Estimated by a model fitted to DFT

At the ML-estimated r2SCAN+rVV10 level, cubic RhSi (111) grown on trigonal La2O3 (0001) (remark: this method failed a lab check: work of separation) shows a work of separation of 1.7 J/m2.
According to ML-estimated r2SCAN+rVV10, hexagonal La (0001) grown on rhombohedral HgIn (11-20) has a work of separation of 2.1 J/m2.
At the ML-estimated r2SCAN+rVV10 level, Pnma ZrPtGe(001) on Ccce AuSn4(001) shows a work of separation of 2 J/m2.
At the ML-estimated r2SCAN+rVV10 level, cubic TiN (100) grown on cubic SrMg (110) shows a work of separation of 1.2 J/m2.